Neural-network predictions for materials that may not exist:

With an ML model of the study of adsorption in HSE06 (starting from r2SCAN's structures), we obtain for the (110) surface of Mg2Rh5AlB2 (space group P4/mbm) a hydrogen adsorption energy calculated with the HSE06 hybrid functional of -0.8 eV.